A fitted model's guesses (not first-principles results).

Mn₈Rh₃Sc (Cm) / ML-r²SCAN / elastic constant C12 63 GPa
GePRh₂ (P6₃mc) / ML-r²SCAN / elastic constant C12 147 GPa